Estimates, from a fitted model

Each compound, then its ML-estimated band gap [electronvolts]
Hg0.18SeZn0.82 1.60
MnTa0.1V0.9GeSe4 0.89
Sc2Ga(PO4)3 6.09
In0.97Al0.03Te 0.43
Ca3MgP2O9 7.28
Li2ZnGeSe3.97S0.03 2.10
Zn0.04Pt0.96Se 0.78
SrMgSnTe4 0.95
ZnSiSb2 1.18
K2Cd3(Tb4O7)4 4.41
Al3Bi2B4ClO13 3.91
Tm2HgS4 1.98
La2V2BrO9 3.39
ScCdCa0.0002Sr0.0098O2 3.14
tetragonal CsNaZnS2 [I4/mmm] 3.71
In0.97Nd0.03S 1.71
HoCr3B4O7.2S4.8 2.33
Ce15Ga8N25 2.57
monoclinic RbAsP2Se6 [P2_1] 2.12
F0.25H1.75 12.26
Eu6W2O15 3.20
K2SrTa1.94P0.06O7 3.84
Zn0.93Mn0.07S 3.51
SrLaSe4B 2.51